ML-DFT-r2SCAN predicts that NSi3Th in #164 has a direction-averaged coefficient of linear thermal expansion (CLTE) at 300 K of 5.7 ×10⁻⁶ K⁻¹.

ML-r2SCAN, quasi-harmonic to first order gives Co3Ge in Pm-3n a mean linear thermal expansion coefficient at 300 K from r2SCAN of 14.7 ×10⁻⁶ K⁻¹.